Machine-learning estimates, not calculations

formula; case; functional; remark; distance of the +3/+2 level below the conduction band [eV]
hexagonal GaN; N interstitial paired with a single N atom replacing Ga at nearest-neighbour distance; ML-HSE06; shallow levels aren't counted; 3.17